Sc2(CN2)3 (R-3c)
functional: ML-r2SCAN, quasi-harmonic to first order
mean linear thermal expansion at 300 K by r2SCAN: 5.3 10⁻⁶/K

amorphous P36S27Sb26Se11
functional: ML-r2SCAN
remark: a learned potential made the glass
static dielectric constant: 19.8

Cr3Ga–β-Ga2O3(-201) interface
functional: ML-r2SCAN with HSE06 band edges
remark: this method failed a lab check
electron barrier: 0.41 eV

Ac3ScO6 (R-3), interstitial Ac
functional: ML-DD-RSH-CAM
remark: further charges may be stable
transition level above valence band (0/-1): 6.03 eV

CaNi3Se4 (P-43m, No. 215)
functional: ML-r2SCAN
predicted band gap: 0.00 eV

BaSrTi2O6(100) [perovskite (110)]/Cu(111) interface, coincidence cell 4
functional: ML-r2SCAN+rVV10
remark: this method failed a lab check
work of separation: 1.23 J/m²

junction between In0.25Al0.75As and Zn0.375Cd0.625S0.3125Se0.6875 on a (001) GaAs substrate
functional: ML-HSE06 + SOC
remark: this method failed a lab check
hole barrier from the first layer into the second: 0.67 eV

TiS2/1L-MoSe2 contact
functional: ML-r2SCAN+rVV10
unrelaxed work of separation: 0.31 J/m²

CoGaY3 (C2/m, No. 12), (010) surface plane
functional: ML-r2SCAN
surface energy: 1.11 J/m²

Mg2CdMoO6 (P21/c)
functional: ML-r2SCAN
electronic permittivity: 4.97

As2SeY3 (P-3m1, No. 164)
functional: ML-r2SCAN
resistivity at 300 K: 18.4 μΩ cm

CaHfAu4 (P4/mmm)
functional: ML-r2SCAN
energy of formation: -0.67 eV per atom

H2Li4O3 (I4/mmm, No. 139), neutral Li vacancy, at the Li-rich extreme
functional: ML-r2SCAN
defect formation energy: 4.07 eV

CdHg2AsSe4Cl (P63mc)
functional: ML-r2SCAN
shear modulus: 10.8 GPa

Pm-3m NdB6(111) on P63/mmc Er(0001)
functional: ML-r2SCAN+rVV10
remark: this method failed a lab check
work of separation: 2.71 J/m²

amorphous SiO2/HfO2 with an oxide layer of 50% Ce and 50% Gd
functional: ML-r2SCAN
remark: a learned potential made the glass; this method failed a lab check; the HfO2 is largely crystalline
threshold shift: -0.475 V